Surrogate-model predictions (not first-principles results):

With ML-r2SCAN+rVV10 with HSE06 band edges, we obtain for a film of PdAs$_{2}$(110) on ZnIn$_{2}$Te$_{4}$(100), fit 3 (remark: this method failed a lab check) a Schottky barrier height for electrons of 0.9 eV.

With ML-r2SCAN+rVV10 with HSE06 band edges, we obtain for a film of Mo$_{3}$Si(100) on CaTiO$_{3}$(010) (remark: this method failed a lab check) a Schottky barrier height for electrons of 0.4 eV.

With ML-r2SCAN+rVV10 with HSE06 band edges, we obtain for a film of TiSi(001) on YCuS$_{2}$(001) (remark: this method failed a lab check) a Schottky barrier height for electrons of 0.8 eV.

Calculations on a film of Ti$_{2}$O$_{3}$(11$\bar{2}$0) on SnO$_{2}$(100), fit 2 with ML-r2SCAN+rVV10 with HSE06 band edges (remark: this method failed a lab check) yield a Schottky barrier height for electrons of -0.6 eV.

With ML-r2SCAN+rVV10 with HSE06 band edges, we obtain for Fd-3m LaPt2(110) on C2/c ZrMo2O8(20-1) (remark: this method failed a lab check) a Schottky barrier height for electrons of 0.4 eV.

Calculations on a film of hexagonal NbN(10$\bar{1}$1) on NaErS$_{2}$(10$\bar{1}$4), fit 2 with ML-r2SCAN+rVV10 with HSE06 band edges (remark: this method failed a lab check; 4f levels left out) yield a Schottky barrier height for electrons of 0.4 eV.

Calculations on a film of TaN(10$\bar{1}$0) [P$\bar{6}$m2] on InGaSb$_{2}$(100) [zincblende (110)] with ML-r2SCAN+rVV10 with HSE06 band edges (remark: this method failed a lab check) yield a Schottky barrier height for electrons of 0.0 eV.

With ML-r2SCAN+rVV10 with HSE06 band edges, we obtain for C2/m NbAs2(001) on Pm-3m KTaO3(110) (remark: this method failed a lab check) a Schottky barrier height for electrons of -0.2 eV.